Estimates from a network trained on simulations.

We ran ML-DFT-r2SCAN on Pb2Co3ZnCa2Na2 [P4mm, no. 99] and found that its imaginary part of the interband dielectric function at 1 eV is 22.6.

We ran ML-DFT-r2SCAN on Al2NbSc [P4/mmm, no. 123] and found that its imaginary part of the interband dielectric function at 1 eV is 30.5.

When GaCuAlSc [F-43m, no. 216] is calculated with ML-DFT-r2SCAN, the imaginary part of the interband dielectric function at 1 eV is 36.9.

We ran ML-DFT-r2SCAN on SnGdLi [P4/m, no. 83] and found that its imaginary part of the interband dielectric function at 1 eV is 15.7.